Machine-learning estimates, not calculations

tetragonal hafnium(IV) silicate (HfSiO$_4$) (I4$_1$/amd, no. 141), nearest-neighbor Lu$_{\mathrm{Si}}$–V$_{\mathrm{Hf}}$ pair by surrogate HSE06 (remark: shallow levels aren't counted) → (+2/+1) CTL above the VBM 0.44 eV
β-gallium sesquioxide (C2/m, no. 12), nearest-neighbor V$_{\mathrm{O}}$–Ga$_{\mathrm{i}}$ pair by ML-estimated HSE06 (remark: shallow levels aren't counted) → (+3/+1) CTL above the VBM 3.56 eV
diamond (carbon), nearest-neighbor Pt$_{\mathrm{C}}$–Sc$_{\mathrm{C}}$ pair by ML-HSE06 (remark: shallow levels aren't counted) → (-2/-3) CTL above the VBM 5.24 eV
hexagonal lanthanum sesquioxide (P$\bar{3}$m1, no. 164), nearest-neighbor Mo$_{\mathrm{La}}$–V$_{\mathrm{O}}$ pair by ML-estimated HSE06 (remark: shallow levels aren't counted) → (-4/-5) CTL above the VBM 5.29 eV
monoclinic zirconium(IV) oxide, nearest-neighbor F$_{\mathrm{O}}$–O$_{\mathrm{i}}$ pair by ML-HSE06 (remark: shallow levels aren't counted) → (+2/+1) CTL above the VBM 0.73 eV
2H-tungsten(IV) sulfide (P6$_3$/mmc, no. 194), nearest-neighbor P$_{\mathrm{S}}$–Sc$_{\mathrm{W}}$ pair by ML-estimated HSE06 (remark: shallow levels aren't counted) → (0/-1) CTL above the VBM 0.33 eV
α-quartz silicon(IV) oxide, nearest-neighbor V$_{\mathrm{Si}}$–C$_{\mathrm{i}}$ pair by surrogate HSE06 (remark: shallow levels aren't counted) → (-1/-2) CTL above the VBM 4.91 eV
2H-WSe2 (P63/mmc), F on Se's site next to P on Se's site by ML-predicted HSE06 (remark: shallow levels aren't counted) → (0/-1) CTL above the VBM 1.25 eV
corundum (aluminum(III) oxide), nearest-neighbor P$_{\mathrm{O}}$–O$_{\mathrm{i}}$ pair by ML-HSE06 (remark: shallow levels aren't counted) → (+3/+2) CTL above the VBM 2.22 eV
HfO2 (Pca21), P on Hf's site next to a vacancy of O by ML-HSE06 (remark: shallow levels aren't counted) → (+1/-1) CTL above the VBM 4.22 eV
hexagonal gallium mononitride, nearest-neighbor Si$_{\mathrm{N}}$–Zn$_{\mathrm{Ga}}$ pair by surrogate HSE06 (remark: shallow levels aren't counted) → (+4/+2) CTL above the VBM 0.92 eV
germanium-I, nearest-neighbor I$_{\mathrm{Ge}}$–Y$_{\mathrm{Ge}}$ pair by surrogate HSE06 (remark: shallow levels aren't counted) → (+2/+1) CTL above the VBM 0.51 eV